Machine-learning estimates, not calculations

Immm K2PtS2(001) on Pnma SrCaSn(100); surrogate r2SCAN+rVV10; W_sep: 0.74 J/m²
Fd-3m Bi2Ir2O7(111) on P63/mcm Ti5Si3(0001); surrogate r2SCAN+rVV10; W_sep: 4.39 J/m²
rhombohedral Bi (0001) deposited on orthorhombic LaYO₃ (110); surrogate r2SCAN+rVV10 (remark: this method failed a lab check: work of separation); W_sep: 0.41 J/m²
orthorhombic CuSe₂ (010) deposited on orthorhombic Ni₂Si (001); surrogate r2SCAN+rVV10; W_sep: 2.11 J/m²
tetragonal Co₂B (211) deposited on orthorhombic NiSi (001); surrogate r2SCAN+rVV10; W_sep: 3.85 J/m²
cubic Fe₄N (100) deposited on orthorhombic YGe (001); surrogate r2SCAN+rVV10; W_sep: 2.77 J/m²
cubic YPt₃ (100) deposited on cubic BaSnO₃ (100); surrogate r2SCAN+rVV10 (remark: this method failed a lab check: work of separation); W_sep: 3.24 J/m²
tetragonal CdZnTe₂ (112) [zincblende (110)] deposited on cubic KCl (110); surrogate r2SCAN+rVV10; W_sep: 0.49 J/m²
P6322 Ni3N(10-11) on Pm-3m LaZn(110); surrogate r2SCAN+rVV10; W_sep: 3.6 J/m²
cubic YSe (100) deposited on tetragonal Ni₃P (110); surrogate r2SCAN+rVV10; W_sep: 2.07 J/m²
Ti₂N (110) with a Ga (010) overlayer; surrogate r2SCAN+rVV10 (remark: this method has passed no lab check, and failed one on pairs that react); W_sep: 3.27 J/m²
Fm-3m GdSb(100) on Pmn21 Cu2ZnSiS4(010); surrogate r2SCAN+rVV10 (remark: this method failed a lab check: work of separation); W_sep: 0.86 J/m²
cubic CsPbF₃ (100) deposited on orthorhombic BaCl₂ (100); surrogate r2SCAN+rVV10; W_sep: 0.21 J/m²
P6/mmm AlB2(10-11) on I4/mmm Cs2HgO2(101); surrogate r2SCAN+rVV10 (remark: this method failed a lab check: work of separation); W_sep: 0.35 J/m²
P213 CoSi(110) on R-3m KLaS2(10-14); surrogate r2SCAN+rVV10 (remark: this method failed a lab check: work of separation); W_sep: 0.84 J/m²
Pm-3m MgAg(111) on R-3m Bi2Se3(0001); surrogate r2SCAN+rVV10 (remark: this method failed a lab check: work of separation); W_sep: 1.27 J/m²
cubic LuMg (110) deposited on orthorhombic PtSi (011); surrogate r2SCAN+rVV10; W_sep: 2.99 J/m²
tetragonal TaTe₄ (100) deposited on anti-K2NiF4-type Ca₄Bi₂O (001); surrogate r2SCAN+rVV10 (remark: this method failed a lab check: work of separation); W_sep: 0.54 J/m²
tetragonal TaRu (101) deposited on hexagonal TaB₂ (101̄2); surrogate r2SCAN+rVV10; W_sep: 4.36 J/m²
Cmcm MgTi2O5(001) on Pmn21 Cu2MgSiS4(010); surrogate r2SCAN+rVV10; W_sep: 0.46 J/m²
monoclinic Te₂O₅ (100) deposited on orthorhombic SrSi₆N₈ (010); surrogate r2SCAN+rVV10; W_sep: 3.42 J/m²
monoclinic As₂Se₃ (010) deposited on orthorhombic ThSe₂ (101); surrogate r2SCAN+rVV10; W_sep: 0.3 J/m²
cubic VN (100) deposited on 4H SiC (112̄0); surrogate r2SCAN+rVV10 (remark: this method failed a lab check: work of separation); W_sep: 2.03 J/m²
hexagonal Tc (0001) deposited on ε-Cu₁₅Si₄ (110); surrogate r2SCAN+rVV10; W_sep: 3.83 J/m²
R-3m CuRhO2(10-14) on F-43m InSb(110); surrogate r2SCAN+rVV10; W_sep: 1.73 J/m²
monoclinic Pd₇Se₂ (001) deposited on orthorhombic Ta₃S₂ (010); surrogate r2SCAN+rVV10; W_sep: 1.15 J/m²
monoclinic CuAl (101̄) deposited on delafossite PtCoO₂ (0001); surrogate r2SCAN+rVV10; W_sep: 5.73 J/m²
cubic Co₂MnGa (110) deposited on cubic Mo₃Ge (110); surrogate r2SCAN+rVV10; W_sep: 4.7 J/m²
antifluorite Rh₂P (111) deposited on orthorhombic BaZnOS (001); surrogate r2SCAN+rVV10 (remark: this method failed a lab check: work of separation); W_sep: 0.82 J/m²
cubic LaMg (111) deposited on cubic SrZrO₃ (100); surrogate r2SCAN+rVV10 (remark: this method failed a lab check: work of separation); W_sep: 1.54 J/m²
Pnma Co2Si(001) on R-3m Bi2Se3(0001); surrogate r2SCAN+rVV10 (remark: this method failed a lab check: work of separation); W_sep: 1.42 J/m²
orthorhombic MoGe₂ (001) deposited on fcc Cu (110); surrogate r2SCAN+rVV10; W_sep: 3.01 J/m²